A fitted model's guesses for possibly hypothetical materials.

With ML-r2SCAN+rVV10, we obtain for RbLiHI₂ in Cmcm, no. 63 an average electron effective mass of 0.7 mₑ.
Calculations on C₄H₈BrN₅ in P1̄, no. 2 with ML-r2SCAN+rVV10 yield an average electron effective mass of 6 mₑ.
Calculations on Rb₂K₂RhO₄ in C2/m, no. 12 with ML-DFT (r2SCAN) yield an average electron effective mass of 15 mₑ.
With ML-DFT (r2SCAN), we obtain for LaBiSe2S3 in P41 an average electron effective mass of 0.6 mₑ.